Estimated by a model fitted to DFT

monoclinic HfO2 (P21/c), N on O's site next to Sn on Hf's site by ML-HSE06 (remark: shallow levels aren't counted) -> transition level above valence band (+5/+4) 0.57 eV
beta-Si3N4, Zr-Na pair (Zr_Si–Na_i) by ML-predicted HSE06 -> binding energy (positive if they attract) (Zr_Si(-2) + Na_i(+1) → Zr_Si–Na_i(-1)) 2.01 eV
α-quartz SiO2 (P3_221), C substituting for O paired with interstitial vanadium by estimated HSE06 -> binding energy (positive if they attract) (C_O(-1) + vanadium_i(0) → C_O–vanadium_i(-1)) 3.56 eV
2H-AlN, Nb-Ta pair (Nb_Al–Ta_Al) by ML-predicted HSE06 (remark: shallow levels aren't counted) -> transition level above valence band (0/-1) 5.01 eV